# Approximate values from a learned model for known or invented materials (not simulated directly)

| Compound | Method | Remark | Estimated optical band gap (Tauc) [eV] |
|---|---|---|---|
| amorphous Se38Ge15In9S38 | ML-r²SCAN with HSE06's shift | a learned potential made the glass; this method failed a lab check | 1.87 |
| glassy Ti0.87Mg0.13O1.87 | ML-r²SCAN with HSE06's shift | a learned potential made the glass; this method failed a lab check | 4.06 |
| glassy Al0.55Ti0.45O1.725 | ML-r²SCAN with HSE06's shift | a learned potential made the glass; this method failed a lab check | 4.22 |
| amorphous Ti66Ba28Si6 oxynitride with 27% N | ML-r²SCAN with HSE06's shift | a learned potential made the glass; this method failed a lab check | 3.47 |
| glassy Sn0.73Ga0.14Sc0.13O1.865 | ML-r²SCAN with HSE06's shift | a learned potential made the glass; this method failed a lab check | 2.64 |
| glassy Te0.8Nb0.18Hf0.02O2.09 | ML-r²SCAN with HSE06's shift | a learned potential made the glass; this method failed a lab check | 3.55 |
| glassy Ta0.61Zr0.39O2.305 | ML-r²SCAN with HSE06's shift | a learned potential made the glass; this method failed a lab check | 4.75 |
| amorphous La50Zr42Y8 oxide | ML-r²SCAN with HSE06's shift | a learned potential made the glass; this method failed a lab check | 5.22 |
| amorphous Si63K17P16Mg4 oxide | ML-r²SCAN with HSE06's shift | a learned potential made the glass; this method failed a lab check | 6.97 |
| amorphous Co76P24 oxide | ML-r²SCAN with HSE06's shift | a learned potential made the glass; this method failed a lab check | 3.95 |
| glassy Sb0.47Te0.06Se0.47 | ML-r²SCAN with HSE06's shift | a learned potential made the glass; this method failed a lab check | 0.96 |
| glassy W0.59Hf0.26Al0.15O2.515 | ML-r²SCAN with HSE06's shift | a learned potential made the glass; this method failed a lab check | 4.22 |
| glassy Al0.67Si0.16Li0.12Sr0.05O1.435 | ML-r²SCAN with HSE06's shift | a learned potential made the glass; this method failed a lab check | 5.82 |
| glassy Sb0.16Te0.65Se0.19 | ML-r²SCAN with HSE06's shift | a learned potential made the glass; this method failed a lab check | 0.58 |
| amorphous Ta97Mo3 oxide | ML-r²SCAN with HSE06's shift | a learned potential made the glass; this method failed a lab check | 4.54 |
| glassy Ta0.48Si0.37Zr0.08Hf0.07O2.24 | ML-r²SCAN with HSE06's shift | a learned potential made the glass; this method failed a lab check | 5.02 |
| glassy Al0.8Zr0.12Si0.08O1.6 | ML-r²SCAN with HSE06's shift | a learned potential made the glass; this method failed a lab check | 5.68 |
| glassy Ta0.52Nb0.29Ba0.19O2.215 | ML-r²SCAN with HSE06's shift | a learned potential made the glass; this method failed a lab check | 4.50 |
| glassy silicon aluminum oxynitride (Al/(Si+Al) = 0.46, N/(N+O) = 0.21) | ML-r²SCAN with HSE06's shift | a learned potential made the glass; this method failed a lab check | 5.66 |
| amorphous Hf59Al28La13 oxide | ML-r²SCAN with HSE06's shift | a learned potential made the glass; this method failed a lab check | 5.66 |
| amorphous Si85Sr15 oxynitride with 19% N | ML-r²SCAN with HSE06's shift | a learned potential made the glass; this method failed a lab check | 5.69 |
| amorphous Al47Si35Sr18 oxide | ML-r²SCAN with HSE06's shift | a learned potential made the glass; this method failed a lab check | 6.11 |
| glassy Ge0.45Te0.29S0.26 | ML-r²SCAN with HSE06's shift | a learned potential made the glass; this method failed a lab check | 0.61 |
| glassy hafnium silicon oxynitride (Si/(Hf+Si) = 0.12, N/(N+O) = 0.46) | ML-r²SCAN with HSE06's shift | a learned potential made the glass; this method failed a lab check | 3.44 |
| glassy Al0.52Sc0.23Hf0.18Si0.07O1.625 | ML-r²SCAN with HSE06's shift | a learned potential made the glass; this method failed a lab check | 5.86 |
| glassy Sc0.77Hf0.23O1.61 | ML-r²SCAN with HSE06's shift | a learned potential made the glass; this method failed a lab check | 5.41 |
| amorphous Sb23As38S26Se13 | ML-r²SCAN with HSE06's shift | a learned potential made the glass; this method failed a lab check | 1.18 |
| amorphous Al46B29Ga25 oxide | ML-r²SCAN with HSE06's shift | a learned potential made the glass; this method failed a lab check | 4.97 |
| glassy silicon phosphorus oxynitride (P/(Si+P) = 0.1, N/(N+O) = 0.18) | ML-r²SCAN with HSE06's shift | a learned potential made the glass; this method failed a lab check | 5.99 |
| glassy La0.36Hf0.33Ta0.26Al0.05O1.925 | ML-r²SCAN with HSE06's shift | a learned potential made the glass; this method failed a lab check | 5.14 |
| glassy Ge0.12Sb0.48S0.4 | ML-r²SCAN with HSE06's shift | a learned potential made the glass; this method failed a lab check | 0.61 |
| glassy Na0.3Al0.15Te0.23S0.32 | ML-r²SCAN with HSE06's shift | a learned potential made the glass; this method failed a lab check | 1.79 |